Ca3Cr2Si5Ge (Fm-3m)
functional: ML-r²SCAN
bulk modulus B: 75 GPa

CaLa2V2GaAs3 (P4/nmm)
functional: ML-HSE
estimated VBM–CBM gap: 0.00 eV

Sn3O4 (P42/mbc), N replacing O
functional: ML-HSE
remark: further charges may be stable
ε(0/-1) − Ev: 0.58 eV

Co14Cu4Bi9O43(-1 1 1) surface (P-1)
functional: ML-r²SCAN
work function Φ: 5.72 eV

amorphous Hf0.7B0.3O1.85 on Si
functional: ML-r2SCAN with hybrid band edges
remark: a learned potential made the glass; this method failed a lab check
conduction band offset (CBO, the insulator relative to the semiconductor): 1.73 eV

amorphous Sb–Te–Se (52 at.% Sb, 38 at.% Te and 10 at.% Se)
functional: ML-r2SCAN+D3
remark: a learned potential made the glass
estimated bandgap energy with band tails omitted: 0.97 eV

Mo3Ga on Si(110)
functional: ML-r2SCAN with HSE06 band edges
remark: this method failed a lab check
φBn: 0.44 eV

K3Ac2NpTe6 (C2/m), P replacing K
functional: an ML model of the study of a defect (r2SCAN+rVV10, against HSE06's band edges, with one trapped carrier's self-interaction removed)
remark: further charges may be stable
defect formation energy for a midgap Fermi level, minimized over the allowed atomic chemical potentials: 1.87 eV

Tl(0001) contact to 1L-BiOCl
functional: ML-r2SCAN+rVV10 with HSE06 band edges
remark: this method failed a lab check
φBn: -0.42 eV

amorphous Sb–Te–Se (4 at.% Sb, 17 at.% Te and 79 at.% Se)
functional: ML-r2SCAN+rVV10
remark: a learned potential made the glass
elastic modulus: 13.9 GPa

amorphous hafnium germanium oxide (Hf0.63Ge0.37O2)
functional: ML-r2SCAN+rVV10
remark: a learned potential made the glass
elastic modulus: 114 GPa

AuNb on amorphous Al2O3 with 4.5 O/nm² between them
functional: ML-r²SCAN
remark: a learned potential made the glass
unrelaxed work of separation: 2.38 J/m^2

amorphous Si51Mg49 oxynitride with 27% N
functional: an ML model of a learned potential
dens.: 2.77 g cm⁻³

Ge/Si0.125Ge0.875 on In0.4375Ga0.5625As(001)
functional: ML-HSE06 + SOC
remark: this method failed a lab check
conduction-band edge of the second layer above that of the first layer: 0.05 eV

BaAl2O4 (P63)
functional: ML-r2SCAN+rVV10
conduction-band effective mass: 0.46 mₑ

Mg6Bi2PN (Fm-3m)
functional: ML-r²SCAN
remark: without LO-TO splitting
highest Γ-point phonon frequency: 481 1/cm

Ca3Pd2Ge2 (Pbcm)
functional: ML-GGA-PBEsol
intrinsic resistivity at 300 K: 73 uOhm cm

Nb6C5 on CdS(0001)
functional: ML-r2SCAN with HSE06 band edges
remark: this method failed a lab check
φBn: -0.10 eV

BaZnP2O7(1 0 0) surface (P-1), from the bulk band edges
functional: ML-r²SCAN
valence band maximum below the vacuum level: 6.97 eV

SrGe2O5 (C2/c)
functional: ML-r²SCAN
remark: without LO-TO splitting
highest Γ-point phonon frequency: 863 1/cm

MgZrN2 (I41/amd), W replacing Zr
functional: ML-r2SCAN with HSE06 band edges
remark: further charges may be stable
ε(+1/0) − Ev: 1.58 eV

Ba3TlGe4Au6S14 (P2/c)
functional: ML-r2SCAN+rVV10
remark: without LO-TO splitting
highest Γ-point phonon frequency: 425 1/cm

Al2GeO4 (Ama2), interstitial K
functional: an ML model of the study of a defect (r2SCAN, against HSE06's band edges)
remark: further charges may be stable
defect formation energy for a midgap Fermi level, minimized over the allowed atomic chemical potentials: 1.60 eV

Sc8ZrSi7 (Amm2), neutral Sc vacancy, Sc-rich
functional: ML-r²SCAN
E_form: 2.91 eV

Pm-3m LaPb3(110) on R-3m Sr2NBr(10-14)
functional: ML-r2SCAN+rVV10
remark: this method failed a lab check
W_sep: 0.86 J/m^2

Rb2F3 (Cmc21)
functional: ML-r²SCAN
remark: without LO-TO splitting
highest Γ-point phonon frequency: 374 1/cm

amorphous AlLaON (31.5 at.% Al, 9.9 at.% La, 51.6 at.% O and 7 at.% N)
functional: ML-r2SCAN+rVV10
remark: a learned potential made the glass
elastic modulus: 122 GPa

CaLa2Hf5VN11 (I-4m2)
functional: ML-r²SCAN
shear modulus: 106 GPa

Ti4BeB7 (P-6m2)
functional: ML-DFT-LDA
shear modulus: 249 GPa

AgLaTe2 (I-42d), neutral Te vacancy, Te-rich growth conditions
functional: ML-r2SCAN+rVV10
E_form: 2.69 eV

V6Rh7Bi7 (R3)
functional: ML-DFT-LDA
E_f: -0.13 eV/atom

MgCdSi2P4 (I-4), neutral Mg vacancy, Mg-rich
functional: ML-r²SCAN
E_form: 4.38 eV